Estimates for ideal, clean interfaces

* CoPt(001) [P4/mmm]/Fe3O4(100) [Fd-3m] interface: surrogate r2SCAN+rVV10 work of separation 3.01 J/m²